1. Pb₃GeSe₄ (No. 6), substitutional O on the Se site (O(Se)), at the defect's most favorable μ limit: ML-r²SCAN+rVV10 with HSE06 band edges (remark: further charges may be stable) ΔEf(q = 0) with the Fermi energy at the VBM 0.9 eV
2. CaSiB₂O₆ (No. 148), substitutional Al on the Si site (Al(Si)), at the defect's most favorable μ limit: ML-r²SCAN with HSE06 band edges (remark: further charges may be stable) ΔEf(q = 0) with the Fermi energy at the VBM 1.5 eV
3. Hf₃SiO₈ (No. 121), substitutional Nb on the Hf site (Nb(Hf)), at the defect's most favorable μ limit: ML-r²SCAN with HSE06 band edges (remark: further charges may be stable) ΔEf(q = 0) with the Fermi energy at the VBM 1.1 eV
4. Cu2CoSnTe3S (Cm), F on S's site, in the growth that favours it most: ML-r²SCAN+rVV10 with HSE06 band edges (remark: further charges may be stable) ΔEf(q = 0) with the Fermi energy at the VBM 1.6 eV
5. Sb₃AsS₄ (No. 51), interstitial Sb (Sbᵢ), at the defect's most favorable μ limit: ML-r²SCAN with HSE06 band edges (remark: further charges may be stable) ΔEf(q = 0) with the Fermi energy at the VBM 2.0 eV
6. Cu2ZnGeSe2S2 (Pmn21), Li on Zn's site, in the growth that favours it most: ML-r²SCAN with HSE06 band edges (remark: further charges may be stable) ΔEf(q = 0) with the Fermi energy at the VBM 0.7 eV
7. Mg₃SSe₂ (No. 9), substitutional Al on the Mg site (Al(Mg)), at the defect's most favorable μ limit: ML-r²SCAN+rVV10 with HSE06 band edges (remark: further charges may be stable) ΔEf(q = 0) with the Fermi energy at the VBM 1.3 eV
8. Li2WS4 (I-42m), interstitial W, in the growth that favours it most: ML-r²SCAN+rVV10 with HSE06 band edges (remark: further charges may be stable) ΔEf(q = 0) with the Fermi energy at the VBM 5.2 eV
9. Al₂O₃ (No. 12), substitutional Mg on the Al site (Mg(Al)), at the defect's most favorable μ limit: ML-r²SCAN with HSE06 band edges (remark: further charges may be stable) ΔEf(q = 0) with the Fermi energy at the VBM 2.0 eV
10. ZnS (P63mc), Se on S's site, in the growth that favours it most: ML-r²SCAN with HSE06 band edges (remark: further charges may be stable) ΔEf(q = 0) with the Fermi energy at the VBM 0.1 eV
11. CdCN₂ (No. 166), interstitial N (Nᵢ), at the defect's most favorable μ limit: ML-r²SCAN with HSE06 band edges (remark: further charges may be stable) ΔEf(q = 0) with the Fermi energy at the VBM 4.6 eV
12. Na2BeGeS4 (I-42m), Be on Na's site, in the growth that favours it most: ML-r²SCAN with HSE06 band edges (remark: further charges may be stable) ΔEf(q = 0) with the Fermi energy at the VBM 2.1 eV